Estimates for ideal, clean interfaces

I-42d ZnGeP2(110) covered by Fd-3m YIr2(110) by surrogate r²SCAN+rVV10 (remark: this method failed a lab check: work of separation) => work of separation (WoS) 3.23 J/m^2
Pnma CaZrO3(010) covered by Pa-3 PdAs2(110) by surrogate r²SCAN+rVV10 (remark: this method failed a lab check: work of separation) => work of separation (WoS) 0.74 J/m^2
I4_1/amd Sn(101) covered by I4_1md TaP(001) by surrogate r²SCAN+rVV10 => work of separation (WoS) 3.47 J/m^2
Fm-3m Ar(100) on I-42d SiO2(001) by surrogate r²SCAN+rVV10 => work of separation (WoS) 0.13 J/m^2
Pb(111) on Sn-ended CaSnO3(010) (orthorhombic perovskite structure) by surrogate r²SCAN+rVV10 (remark: this method failed a lab check: a work of adhesion's change between two substrates) => interfacial cleavage energy 0.83 J/m^2
Pm-3m ScAl3(110) covered by Fm-3m Pd(100) by surrogate r²SCAN+rVV10 => work of separation (WoS) 4.78 J/m^2
Fd-3m LuRh2(100) covered by I4/mmm MoSi2(001) by surrogate r²SCAN+rVV10 => work of separation (WoS) 4.17 J/m^2
P-3m1 MgO2H2(0001) covered by Pm-3m FeRh(110) by surrogate r²SCAN+rVV10 (remark: this method failed a lab check: work of separation) => work of separation (WoS) 0.34 J/m^2
P6_3mc CdS(10-10) covered by Fm-3m TbTe(100) by surrogate r²SCAN+rVV10 (remark: this method failed a lab check: work of separation) => work of separation (WoS) 0.78 J/m^2
Ia-3 Gd2O3(110) on Pbcn Rh2O3(010) by surrogate r²SCAN+rVV10 => work of separation (WoS) 2.07 J/m^2
R-3m KPrS2(10-14) covered by Im-3m Na(110) by surrogate r²SCAN+rVV10 (remark: this method failed a lab check: work of separation) => work of separation (WoS) 0.35 J/m^2
Cmc2_1 MoP2(010) covered by P6_3/mmc Zn(0001) by surrogate r²SCAN+rVV10 => work of separation (WoS) 1.03 J/m^2
P2_1/c SrBiO3(011) covered by P6_3/mmc Ti2GaC(0001) by surrogate r²SCAN+rVV10 (remark: this method failed a lab check: work of separation) => work of separation (WoS) 4.67 J/m^2
Pm-3m ScPt3(100) on P4/nmm LaCuOS(102) by surrogate r²SCAN+rVV10 (remark: this method failed a lab check: work of separation) => work of separation (WoS) 1.81 J/m^2
P-3m1 TiSe2(0001) on R3m RbIO3(11-20) by surrogate r²SCAN+rVV10 (remark: this method failed a lab check: work of separation) => work of separation (WoS) 0.25 J/m^2
P6_3/mcm Y5Si3(0001) covered by R-3m PdCoO2(01-15) by surrogate r²SCAN+rVV10 => work of separation (WoS) 3.99 J/m^2